{"compound": "Mg7TiN6", "space_group": "Ibam", "method": "ML-HSE06 hybrid DFT", "estimated bandgap energy [eV]": 2.70}
{"compound": "ThS2Br2", "space_group": "No. 12", "method": "ML-r²SCAN+rVV10", "average electron effective mass [m_0]": 2.64}
{"compound": "Mg2TeS4", "space_group": "No. 43", "system": "Mg monovacancy (V_Mg)", "method": "ML-HSE06 hybrid DFT", "remark": "further charges may be stable", "(+/0) charge transition level above the VBM [eV]": 0.32}
{"compound": "monolayer ZrS3 on Co(0001)", "method": "ML-r²SCAN+rVV10", "unrelaxed work of adhesion [J m⁻²]": 2.44}
{"compound": "Al2Au3Ca2", "space_group": "No. 25", "method": "ML-r2SCAN meta-GGA", "plasma frequency ω_p [eV]": 4.52}
{"compound": "Ca6Y10V6Si2O37", "space_group": "P-6", "method": "ML-HSE06 hybrid DFT", "estimated bandgap energy [eV]": 2.54}
{"compound": "Mg15FeO16", "space_group": "P-4m2", "method": "ML-PBEsol+U, on the structure from r²SCAN+U", "electronic contribution to the dielectric constant": 3.27}
{"compound": "bilayer HfTeS", "method": "ML-r²SCAN+rVV10", "remark": "this method failed a lab check", "work of separation [J m⁻²]": 0.278}
{"compound": "AlY2Li3Rb6F18", "space_group": "No. 75", "system": "F–Li antisite pair, charge: 0", "method": "ML-r2SCAN meta-GGA", "formation energy of a pair of neighbouring anti-site defects [eV]": 2.33}
{"compound": "Fm-3m Rb2TeCl6(111) on Pm-3m LaAlO3(110)", "method": "ML-r²SCAN+rVV10", "remark": "this method failed a lab check", "work of separation [J m⁻²]": 0.43}
{"compound": "Al2O3 with a PbPd metal gate", "method": "ML-r2SCAN meta-GGA", "remark": "a learned potential made the glass; this method failed a lab check", "gate electrode EWF [eV]": 4.18}
{"compound": "amorphous Si13Ge6Se69S12", "method": "ML-HSE06 hybrid DFT", "remark": "a learned potential made the glass", "estimated E_g excluding tail states [eV]": 2.53}
{"compound": "Fr3MnCl5", "space_group": "I4/mcm", "method": "ML-r²SCAN+U+rVV10", "remark": "without LO-TO splitting", "highest Γ-point phonon frequency [cm^-1]": 308}
{"compound": "Li2ThP2", "space_group": "P-3m1", "method": "ML-r2SCAN meta-GGA", "formation energy [eV per atom]": -1.24}
{"compound": "amorphous Ta49Bi27Ti13Zn11 oxide", "method": "ML-r²SCAN+rVV10", "remark": "a learned potential made the glass", "energy of formation [eV per atom]": -2.60}
{"compound": "CoRa2H6(331) surface", "space_group": "No. 225", "method": "ML-r2SCAN meta-GGA", "work function Φ [eV]": 1.91}
{"compound": "Bi7Cs3O9Te3", "space_group": "No. 185", "system": "C atom occupying an O lattice site (C_O)", "method": "ML-r²SCAN with HSE06 band edges", "remark": "further charges may be stable", "(0/−) charge transition level above the VBM [eV]": 0.98}
{"compound": "Pt2VAl8TiMg2(01-12) surface", "space_group": "No. 164", "method": "an ML model of the study of adsorption in HSE06+D4 (starting from r²SCAN's structures)", "ΔE_ads(CO) at the HSE06-D4 level [eV]": -1.95}
{"compound": "C16H11IN2O3", "space_group": "No. 2", "method": "ML-r²SCAN+rVV10", "estimated bandgap energy [eV]": 2.22}
{"compound": "GaNbNi2(331) surface", "space_group": "No. 225", "method": "ML-r²SCAN+rVV10", "work function Φ [eV]": 4.72}
{"compound": "Mo(110) contact to 1L arsenene", "method": "ML-r²SCAN+rVV10 with HSE06 band edges", "remark": "this method failed a lab check", "Schottky barrier to the conduction band [eV]": 0.83}
{"compound": "Ru3Ni on amorphous HfO2", "method": "ML-r2SCAN meta-GGA", "remark": "a learned potential made the glass", "unrelaxed W_sep [J m⁻²]": 2.01}
{"compound": "Bi4Te3SeS2", "space_group": "No. 139", "method": "ML-r²SCAN+rVV10", "elastic shear modulus [GPa]": 20.3}
{"compound": "CaBa5Se6", "space_group": "No. 12", "method": "ML-HSE06 hybrid DFT", "electronic contribution to the dielectric constant": 4.76}
{"compound": "C18H16CdN14O2", "space_group": "No. 2", "system": "neutral Cd monovacancy (V_Cd), Cd-rich", "method": "ML-r2SCAN meta-GGA", "defect formation enthalpy ΔH_f [eV]": 4.72}
{"compound": "FeBa2F6", "space_group": "No. 64", "method": "ML-r²SCAN+U", "remark": "without LO-TO splitting", "highest Γ-point phonon frequency [cm^-1]": 473}
{"compound": "TaNb3Ti8O26(001) surface", "space_group": "No. 10", "method": "an ML model of the study of adsorption in HSE06 (starting from r²SCAN's structures)", "DFT-HSE06 adsorption energy of atomic hydrogen [eV]": -0.03}
{"compound": "Au3Pd3La2", "space_group": "No. 47", "method": "ML-r2SCAN meta-GGA", "estimated bandgap energy [eV]": 0.00}
{"compound": "NbLuSr2O6 double perovskite(010) surface", "system": "from the bulk band edges", "method": "ML-r2SCAN meta-GGA", "ionization potential (IP) [eV]": 6.50}
{"compound": "In2ZnO4", "space_group": "No. 74", "method": "ML-r2SCAN meta-GGA", "average LTC at 300 K excluding isotope scattering, from r2SCAN Boltzmann transport calculations [W/(m K)]": 13.4}
{"compound": "C54-type TiSi2(001)/Cu3Au(111) interface", "method": "ML-r²SCAN+rVV10", "remark": "this method failed a lab check", "work of separation [J m⁻²]": 2.93}
{"compound": "CdCN2", "space_group": "R-3m", "system": "Li on Cd's site", "method": "ML-r²SCAN with HSE06 band edges", "remark": "further charges may be stable", "(0/−) charge transition level above the VBM [eV]": 0.33}